Surrogate-model predictions

Crystal & Symmetry & System & Theory & Result \\
\hline
zinc selenide & - & vacancy–Mn complex (V(Zn)–Mn(i)) & ML-HSE & pair binding energy (energy cost of separating the pair) for V(Zn)⁻¹ + Mn(i)⁺² ⇌ (V(Zn)–Mn(i))⁺¹ 2.77 eV \\
beta-Si3N4 & P63/m & Al on Si's site next to Al on Si's site & ML-HSE & pair binding energy (energy cost of separating the pair) for Al(Si)⁻¹ + Al(Si)⁰ ⇌ (Al(Si)–Al(Si))⁻¹ 0.24 eV \\